A machine-learned model estimated all of the following values to approximate the stated functional; they are not calculations or measurements. Some random noise has been added.

Density functional theory with surrogate HSE06 puts the neutral binding energy (referenced to the two isolated neutral defects, positive if pairing is favoured) for the nearest-neighbour pair of the La monovacancy and the Cl-on-O substitution in LaAlO3 at 5.4 eV.
Based on surrogate r2SCAN+rVV10, the work of separation after relaxation for W(110) bonded to RhSi(001) (FeSi structure) with Al at an areal density of 5.7 nm^-2 in between (remark: this method has passed no lab check, and failed one on pairs that react) is estimated at about 3.49 J/m².
In this work, the work of separation after relaxation for Ni(111) on RuO2(110) (rutile structure) with an amount of S equivalent to 0.20 ML trapped beneath the film (remark: this method has passed no lab check, and failed one on pairs that react) at the surrogate r2SCAN+rVV10 level is 1.41 J/m².
If you need the minimum segregation energy (interface minus semiconductor interior, at the most favourable site) for the Sc5Si3/Ge(001) interface with a substitutional B atom (remark: an idealized interface), surrogate r2SCAN gives -0.8 eV.
Surrogate r2SCAN+rVV10 | the Mo(110)-on-LaOCl(001) (matlockite structure) interface carrying Ti at 0.50 monolayer coverage (remark: this method failed a lab check: a work of adhesion's change between two substrates) | work of separation | 1.0 J/m2
Using surrogate r2SCAN+rVV10, we find that the relaxed work of separation (cost per unit area of detaching the film, with the impurity on the more favourable face) for TiAl(101) on HfO2(111) (baddeleyite structure) with 13.3 atoms/nm² of H between them (remark: this method failed a lab check: a work of adhesion's change between two substrates) is 0.7 J/m2.
Method: surrogate r2SCAN; property: interfacial work of separation (both surfaces relaxed, impurity retained by the one that binds it more strongly); structure: In(101) in contact with TaN(10-10) (tungsten carbide structure) across an interface containing 11.3 atoms of N per square nanometre (remark: not checked against measurements); value: 0.30 J/m².
Next is a complex of a single S atom replacing Si and an extra F atom between lattice sites at nearest-neighbour separation in SiGe (F-43m), where surrogate HSE06 puts the neutral-state binding energy at 1.80 eV.
The surrogate r2SCAN value of the bulk-to-interface segregation energy for the Mn_i defect placed at the PtGe-on-Si(111) interface (remark: an idealized interface) is -0.94 eV.
As for Sn(100) on B-type pentoxide-type Ta2O5(100) with C at a coverage of 1.17 ML where the two meet (remark: not checked against measurements), the relaxed work of separation (impurity left on the energetically preferred surface) with surrogate r2SCAN comes out at about 0.0 J/m².
